Q: What does ML-HSE06 give for Zn on Mg's site in MgZn2As2 (P-3m1) (remark: further charges may be stable)?
A: The (0/-) CTL above the VBM is 0.76 eV.

Q: What does ML-r2SCAN with HSE06 band edges give for Fe replacing Al in AlI₃O₉ (#173) (remark: further charges may be stable)?
A: The (0/-) CTL above the VBM is 3.29 eV.

Q: What does ML-DD-RSH-CAM give for the Al vacancy in Al₂Ba₂Se₅ (#14) (remark: further charges may be stable)?
A: The (0/-) CTL above the VBM is 1.33 eV.

Task: estimate the ML-r2SCAN+rVV10 with HSE06 band edges result for Sc replacing Al in AlInTe₃ (#9) (remark: further charges may be stable).
Answer: (0/-) CTL above the VBM 1.54 eV

Task: estimate the ML-r2SCAN+rVV10 with HSE06 band edges result for antisite Zn on the Te sublattice in ZnCd₂Te₃ (#9) (remark: further charges may be stable).
Answer: (0/-) CTL above the VBM 1.40 eV

Task: estimate the ML-r2SCAN+rVV10 with HSE06 band edges result for K replacing Ba in Ba₃P₂Se₈ (#14) (remark: further charges may be stable).
Answer: (0/-) CTL above the VBM 0.29 eV

Task: estimate the ML-r2SCAN with HSE06 band edges result for Co replacing Ga in orthorhombic GaAgS₂ (remark: further charges may be stable).
Answer: (0/-) CTL above the VBM 0.87 eV

Q: What does ML-HSE06 give for the Zn vacancy in ordered Cd₀.₂₅Zn₀.₇₅Se (#115) (remark: further charges may be stable)?
A: The (0/-) CTL above the VBM is 0.62 eV.